Estimates, from a fitted model

For each compound: ML-estimated fundamental gap [eV]; ML-estimated melting point [K]
Ti(CO3)2 (titanium(IV) carbonate) [P2_1/c] is 3.4 837
TlSbS2O8 is 4.5 716
NaEr2AsS7 is 2.4 1121
Cs2MnCdTe6Hg3 is 1.3 908
CsSn0.9Pb0.1I3 is 1.3 749
Al1.94Ga0.06O3 is 8.4 2095
Bi1.08Sb0.92YO4Cl is 2.3 1340
Nd(AlS2)3 is 2.8 1482
Tb4Se3O4 is 1.8 1884
KBaGa5O9 is 4.3 1791
KCeBiSe4 is 0.9 1221
NaSbO2 (sodium metaantimonite) is 2.8 951
RbTb2CuS4 is 2.0 1555
Mn0.8Mg0.2Bi2Te4 is 0.23 925
ZrO0.1S0.9Se is 1.3 1538
RuO3 is 0.9 1042